Estimates from a network trained on simulations for known or invented materials (not first-principles results).

When monolayer PbI2 on Co(0001) is calculated with ML-r2SCAN+rVV10, the unrelaxed work of separation is 0.6 J/m².